Approximate values from a learned model for possibly hypothetical materials (not calculations):

At the ML-HSE06 + spin-orbit coupling level, the InxGa1−xP (x = 0.3125)/In0.0625Al0.75Ga0.1875As interface grown on Si0.1875Ge0.8125(001) (remark: this method failed a lab check) shows a conduction band offset ΔEc (positive if lower in In0.3125Ga0.6875P) of -0.03 eV.
According to ML-HSE06 + spin-orbit coupling, the CdS1−xSex (x = 0.5)/InxAl1−xAs (x = 0.5) interface grown on GaSb(001) (remark: this method failed a lab check) has a conduction band offset ΔEc (positive if lower in CdS0.5Se0.5) of 0.35 eV.
According to ML-HSE06 + spin-orbit coupling, the Ge/Si1−xGex (x = 0.125) interface grown on Si(001) (remark: this method failed a lab check) has a conduction band offset ΔEc (positive if lower in Ge) of -0.36 eV.
At the ML-HSE06 + spin-orbit coupling level, the In0.9375Ga0.0625As0.5625Sb0.4375/GaSb interface grown on GaSb(001) (remark: this method failed a lab check) shows a conduction band offset ΔEc (positive if lower in In0.9375Ga0.0625As0.5625Sb0.4375) of 0.67 eV.